Learned estimates of DFT results for possibly hypothetical materials

formula  space group  functional  imaginary part of the interband dielectric function at 0.75 eV
monoclinic MoTi<sub>2</sub>HfN<sub>4</sub>  P2/m  ML-r²SCAN  47
monoclinic W<sub>2</sub>Mo<sub>16</sub>TiLu  C2/m  ML-r²SCAN  64
tetragonal ZnNi<sub>9</sub>V<sub>2</sub>  P4/mmm  ML-r²SCAN  61
Ag9Ga2Sn  P4/mmm  ML-r²SCAN  46
Cu12ZnGa3  P4/mmm  ML-r²SCAN  19
monoclinic Ag<sub>2</sub>RhSr<sub>4</sub>  C2/m  ML-r²SCAN  32
orthorhombic Cu<sub>6</sub>Mg<sub>6</sub>Ca  Immm  ML-r²SCAN  67
tetragonal Pd<sub>3</sub>TiY<sub>2</sub>Si<sub>4</sub>  P-4m2  ML-r²SCAN  33
Al6Zn3Si6Rh  P3  ML-r²SCAN  43
rhombohedral Hf<sub>2</sub>V<sub>9</sub>Sb<sub>2</sub>P<sub>6</sub>Ru<sub>3</sub>  R-3m  ML-r²SCAN  50
tetragonal IrW<sub>4</sub>Ti<sub>5</sub>  P4/mmm  ML-r²SCAN  55
rhombohedral ZnHf<sub>2</sub>N  R-3m  ML-r²SCAN  21
Pu5SbS4  Immm  ML-r2SCAN+rVV10  25
Ca2Fe3Cu3Pt2Rh2  Fddd  ML-r²SCAN  46
monoclinic In<sub>3</sub>Co<sub>2</sub>Y<sub>2</sub>  C2/m  ML-r²SCAN  37
hexagonal NiV<sub>4</sub>C<sub>3</sub>  P6<sub>3</sub>/mmc  ML-r²SCAN  62